Within ML-r2SCAN, TbRhSiH2 [P6_3/mmc, hexagonal] is found to have an elastic shear modulus of 52 GPa. B5Mo2PdW3Se4 [R3, rhombohedral] was studied in ML-PBEsol + SOC, where its intrinsic resistivity at 300 K equals 65 μΩ·cm. Within ML-HSE06, on the structure from r²SCAN, Cd2Nb2O7 [Fd-3m, cubic] is found to have an ε∞ (HSE06) of 5.3. C4H4Br4O4Al3 [Pbcn, orthorhombic] was studied in ML-HSE06, where its predicted band gap Eg equals 4.9 eV. Ca2In4Ir2S11 [P4bm, tetragonal] was studied in ML-r2SCAN, where its effective mass (holes) equals 1.8 m0. CdAgGaF6 [P312] was studied in ML-HSE06, where its electronic contribution to the dielectric constant equals 2.2. Within ML-vdW-DF3-opt2, a (0001)-oriented surface of SiS2 [P-3m1, trigonal] is found to have a surface formation energy of 0.1 J/m^2. Within ML-r2SCAN, BeSrP2O7 [C2] is found to have an effective mass (holes) of 4 m0. a-Ge0.56Al0.32Y0.12O1.78 was studied in an ML model of a learned potential, where its mass density (ρ) equals 3.6 g/cm3. The (111) surface of Rb2PaNpO6 [P4/mmm] was studied in ML-r2SCAN, where its surface formation energy equals 0.8 J/m^2. a-In0.23Sb0.4Te0.22S0.15 was studied in ML-r²SCAN with HSE06's shift (remark: a learned potential made the glass; this method failed a lab check), where its predicted Tauc-plot optical bandgap equals 0.3 eV. Within ML-r2SCAN, a (-313)-oriented surface of ScBi11O12(CO3)(SO3)5 [P1, triclinic] is found to have a surface formation energy of 0.5 J/m^2. Within ML-r2SCAN, Th15Sc9TaPt2 [P4/mmm, tetragonal] is found to have an elastic shear modulus of 33 GPa. Within ML-r2SCAN, the Na_Zr + Zr_Na antisite pair in Na6Zr6HCl18 [P1, triclinic] (charge: 0) is found to have a formation energy of a close antisite pair of 2.4 eV. Within ML-r²SCAN+rVV10, amorphous Y69Zn22Al9 oxide (remark: a learned potential made the glass) is found to have a modulus of elasticity of 109 GPa. ordered CaZn0.5Cd2.5O4 [Fm-3m, cubic] was studied in ML-HSE06 with spin-orbit coupling where it matters, over all directions, where its CBM effective mass equals 0.23 m0. Within ML-r²SCAN, quasi-harmonic to first order, α-Bi5O7I is found to have a r2SCAN-calculated average linear thermal expansivity at room temperature of 13 10⁻⁶/K. Within ML-r²SCAN+U+rVV10, Mo9O23F8 [Pc, monoclinic] is found to have a formation enthalpy of -2.1 eV per atom. A dilute solid solution of antimony in face-centered cubic Ni was studied in ML-r2SCAN, where its solution energy relative to the elemental solute equals 0.0 eV. rhodium(001) in contact with Ta-terminated ditantalum nitride (0001) was studied in ML-r²SCAN+rVV10 (remark: this method failed a lab check), where its interface separation energy equals 6.6 J/m^2. Within ML-r²SCAN+rVV10, a-In0.48Al0.24Te0.19La0.09O1.595 (remark: a learned potential made the glass) is found to have a formation energy E_f of -2.2 eV per atom. Within ML-r²SCAN+rVV10, a-Si0.28Se0.55S0.17 (remark: a learned potential made the glass) is found to have a modulus of elasticity of 12 GPa. C14Na13BrN2PtS [P-1, triclinic] was studied in ML-r²SCAN+rVV10, where its effective mass (holes) equals 4 m0. Within ML-r²SCAN with hybrid band edges, an amorphous Mg0.7Y0.3O1.15/4H-SiC gate stack (remark: a learned potential made the glass; this method failed a lab check) is found to have a CBO (Mg0.7Y0.3O1.15 relative to 4H-SiC) of -0.1 eV. A (100)-oriented surface of LiCuAl2 [F-43m, cubic] was studied in ML-r2SCAN, where its surface formation energy equals 0.9 J/m^2. the YAu/zinc oxide (10-10) metal-semiconductor junction was studied in ML-r²SCAN with HSE06 band edges (remark: this method failed a lab check), where its n-type Schottky barrier height equals -0.3 eV. tin(110)/indium borate (10-11) was studied in ML-r²SCAN+rVV10 (remark: this method failed a lab check), where its work of separation per unit area equals 0.9 J/m^2. the lanthanum aluminate/LaSc0.5Al0.5O3 heterojunction (substrate: NaNbO3(001)) was studied in an ML model of a dielectric-dependent hybrid + SOC (remark: this method failed a lab check), where its valence band offset of LaAlO3 with respect to LaAl0.5Sc0.5O3 equals 0.0 eV. Within ML-r²SCAN+rVV10 with HSE06 band edges, the titanium carbide (100)/platinum diselenide monolayer contact (remark: this method failed a lab check) is found to have an n-type Schottky barrier height of 0.7 eV. A (10-11)-oriented surface of Cr3Se3S [P6_3/m, hexagonal] was studied in an ML model of the study of adsorption in HSE06+D4 (starting from r²SCAN's structures), where its adsorption energy ΔE_H calculated with HSE06+D4 equals 0.0 eV. Within ML-r2SCAN, CaPd4Si3 [P2_1/m, monoclinic] is found to have a plasma frequency ωp of 3.8 eV. Within ML-r2SCAN, ordered CoGe0.5Si0.5 [Pmmm, orthorhombic] is found to have a predicted band gap Eg of 0.0 eV.